Surrogate-model predictions

Formula	Space group	System	Method	Remark	Result
m-zirconium oxide	-	defect pair of niobium on the zirconium site and zinc on the zirconium site	estimated HSE06	shallow levels aren't counted	transition level below conduction band (+1/0) 4.22 eV
rutile germanium oxide	-	defect pair of an oxygen vacancy and a cobalt interstitial	ML-predicted HSE06	-	binding energy (positive if they attract) (v_O(+2) + Co_i(+2) → v_O–Co_i(+4)) -1.19 eV
zinc-blende InP	F-43m	Ti on In's site next to Ti on In's site	estimated HSE06	shallow levels aren't counted	transition level above valence band (+1/0) 0.95 eV
α-aluminium oxide	R-3c	defect pair of iron on the aluminum site and zirconium on the aluminum site	surrogate HSE06	-	binding energy (positive if they attract) (Fe_Al(-1) + Zr_Al(0) → Fe_Al–Zr_Al(-1)) 0.84 eV
elemental silicon-I	-	defect pair of a sodium interstitial and an oxygen interstitial	surrogate HSE06	-	binding energy (positive if they attract) (between neutral defects) 0.35 eV
rhombohedral lithium metatantalate	R3c	interstitial tin (Sn_i) diffusion, neutral charge state	ML-predicted r2SCAN	-	migration barrier 0.87 eV
tetragonal SrTiO3	I4/mcm	Sc on Ti's site next to Ta on Sr's site	ML-estimated HSE06	-	binding energy (positive if they attract) (Sc_Ti(-1) + Ta_Sr(+3) → Sc_Ti–Ta_Sr(+2)) 0.2 eV
CoSi2	Fm-3m	Ca migration by the vacancy mechanism, fluorite-type, on Co's site, paired with a vacancy of Co	ML-r2SCAN	-	migration barrier 2.78 eV
zinc-blende gallium monoarsenide	F-43m	defect pair of a hydrogen interstitial and a hydrogen interstitial	ML-predicted HSE06	-	binding energy (positive if they attract) (between neutral defects) 2.78 eV
2H-molybdenum(IV) sulfide	-	defect pair of nickel on the molybdenum site and rhenium on the molybdenum site	surrogate HSE06	-	binding energy (positive if they attract) (between neutral defects) 0.93 eV
MgO	Fm-3m	Cl on O's site next to S on O's site	ML-HSE06	-	binding energy (positive if they attract) (between neutral defects) 0.12 eV
4H-carborundum	P6_3mc	defect pair of chlorine on the silicon site and sulfur on the carbon site	estimated HSE06	-	binding energy (positive if they attract) (Cl_Si(-2) + S_C(0) → Cl_Si–S_C(-2)) 3.16 eV
bixbyite In2O3	Ia-3	S on O's site next to Y on In's site	estimated HSE06	-	binding energy (positive if they attract) (between neutral defects) -0.21 eV
alpha-germanium	-	defect pair of a substitutional boron dopant and a substitutional zinc dopant	surrogate HSE06	-	binding energy (positive if they attract) (B_Ge(-1) + Zn_Ge(-2) → B_Ge–Zn_Ge(-3)) -0.6 eV
rock-salt zirconium(III) nitride	Fm-3m	nitrogen-vacancy-assisted migration of nitrogen-site boron	surrogate r2SCAN	-	migration barrier 4.2 eV
A-type lanthanum(III) oxide	-	defect pair of an oxygen vacancy and a copper interstitial	estimated HSE06	-	binding energy (positive if they attract) (v_O(0) + Cu_i(-1) → v_O–Cu_i(-1)) 0.78 eV